Estimated by a model fitted to DFT

compound & symmetry & case & functional & remark & result \\
\hline
monoclinic HfO2 & - & nearest-neighbour pair of an extra N atom between lattice sites and a single Y atom replacing Hf & estimated HSE06 & shallow levels aren't counted & (-2/-4) level measured from the valence band maximum 3.91 eV \\
4H-SiC & P63mc & one Au atom in place of a host Si atom with Ti occupying one Si site as its nearest neighbour & ML-estimated HSE06 & shallow levels aren't counted & E(-2/-3) − E_VBM 2.8 eV \\
diamond cubic Si & - & Se_Si-Fe_i pair & ML-predicted HSE06 & shallow levels aren't counted & transition level above valence band (+2/+1) 0.47 eV \\
beta-Ga2O3 & C2/m & Hf at a site normally held by Ga with the Cd_Ga substitutional defect as its nearest neighbour & ML-estimated HSE06 & - & binding energy in the neutral charge state 3.8 eV \\
monoclinic ZrO2 & - & nearest-neighbor pair of Sb substituting for Zr and a Mg atom occupying a Zr site & estimated HSE06 & - & binding energy with the Fermi level at the conduction band's bottom -0.11 eV \\
α-Al2O3 & R-3c & Mo on Al's site next to interstitial vanadium (V, which isn't a vacancy) & surrogate HSE & shallow levels aren't counted & (2-/3-) charge transition level above the VBM 7.89 eV \\